Machine-learning estimates, not calculations

## monoclinic HfO2 (P21/c), S substituting for O next to interstitial Fe
ML-estimated HSE06 results
remark: shallow levels aren't counted
ε(+5/+4) referenced to the valence band edge: 1.29 eV

## alpha-GaN, H interstitial beside a Sr atom occupying a Ga site
ML-estimated HSE06 results
binding energy (positive if they attract) (Sr_Ga(0) + H_i(+1) → Sr_Ga–H_i(+1)): 1.04 eV